# Neural-network predictions

ML-r²SCAN with HSE06 band edges run on RaZn2(AsO4)2 in P21/c, no. 14, As vacancy (remark: further charges may be stable) finished: ε(+1/0) − Ev = 2.3 eV
ML-r²SCAN and r²SCAN+rVV10 run on SrSc2Se4 in Cmcm, no. 63 finished: electronic dielectric constant = 7.6
an ML model of a learned potential run on a-Al-Ge-O (cation ratio Al:Ge = 76:24) finished: specific mass = 3.2 g/cm^3
ML-DFT (r2SCAN) run on Ba9Cu2Zn4O14 in C2/m, no. 12, Cu/Zn site exchange, charge: 0 finished: defect formation energy E_form of a closely spaced antisite pair = 1.2 eV
ML-DFT (r2SCAN) run on Ca3In4Sn in Cmcm, no. 63 finished: B0 = 42 GPa
ML-r²SCAN+rVV10 run on K2ZnGeTe4 in I-4, no. 82 finished: direction-averaged phonon thermal conductivity of the isotopically pure crystal at 300 K from the Boltzmann transport equation with r2SCAN = 0.5 W m⁻¹ K⁻¹
ML-r²SCAN+rVV10 run on BaIrB in P4/nmm, no. 129, (103) surface plane finished: work function φ = 2.9 eV
ML-r²SCAN+rVV10 run on PdGeSe3 in Pnma finished: hole mass = 1.1 m_0
ML-DFT (r2SCAN) run on Nb in Im-3m, dilute Sc solute finished: solution energy relative to the elemental solute = 0.6 eV
ML-DFT (r2SCAN) run on HfNi2Ga on InP(001) finished: interface energy per unit area = 0.2 J/m²
ML-DFT (r2SCAN) run on amorphous La24Se43Te19S14 (remark: a learned potential made the glass) finished: total dielectric constant (electronic + ionic) = 24
ML-r²SCAN+rVV10 run on NaInBr4 in P212121, no. 19 finished: estimated band gap Eg = 3.3 eV
ML-r²SCAN+rVV10 run on MgLa2Te4 in R-3m, no. 166, (0001) surface plane finished: E_vac − E_VBM = 6.2 eV
ML-r²SCAN+rVV10 run on Cs2NpSe3 in C2/m, no. 12, Cs/Np site exchange, charge: 0 finished: defect formation energy E_form of a closely spaced antisite pair = 2.7 eV
ML-r²SCAN+rVV10 run on Hf2TiO6 in C2/m, no. 12, T/K = 300 finished: κL (isotopically pure) = 6 W m⁻¹ K⁻¹
ML-hybrid DFT (HSE06) run on Ga2UCl6 in P21/c, no. 14, (10-1) surface plane, from the bulk band edges finished: E_vac − E_VBM = 7.1 eV